Surrogate-model predictions for known or invented materials (not calculations):

Task: estimate the ML-r²SCAN+rVV10 result for 2L-Nb2AgSe4 (remark: this method failed a lab check).
Answer: W_sep 0.413 J m⁻²

Task: estimate the ML-r²SCAN+rVV10 result for bilayer LiOH (remark: this method failed a lab check).
Answer: W_sep 0.307 J m⁻²

Q: What does ML-r²SCAN+rVV10 give for 2L-CdTeO3(H2O) (remark: this method failed a lab check)?
A: The W_sep is 0.353 J m⁻².

Task: estimate the ML-r²SCAN+rVV10 result for 2L-HfTeS4 (remark: this method failed a lab check).
Answer: W_sep 0.256 J m⁻²

Task: estimate the ML-r²SCAN+rVV10 result for 2L-As2VO5(OH) (remark: this method failed a lab check).
Answer: W_sep 0.369 J m⁻²

Task: estimate the ML-r²SCAN+rVV10 result for bilayer CoTe (remark: this method failed a lab check).
Answer: W_sep 0.368 J m⁻²

Task: estimate the ML-r²SCAN+rVV10 result for 2L-VRhTe4 (remark: this method failed a lab check).
Answer: W_sep 0.417 J m⁻²

Q: What does ML-r²SCAN+rVV10 give for bilayer ZnIn2Se4 (space group 160) (remark: this method failed a lab check)?
A: The W_sep is 0.340 J m⁻².